Estimated by a model fitted to DFT

formula & case & functional & remark & result \\
\hline
CuAu-type InGaAs2 & Ag on the Ga site next to a Zn atom occupying a Ga site, an ordered alloy & ML-predicted HSE06 & shallow levels aren't counted & transition level below conduction band (-1/-2) 0.28 eV \\
Hf0.5Zr0.5O2 in hafnia's polar orthorhombic form, with Hf and Zr in alternate (001) planes & C on O's site next to In on Zr's site & ML-HSE06 & - & neutral complex dissociation energy 3.01 eV \\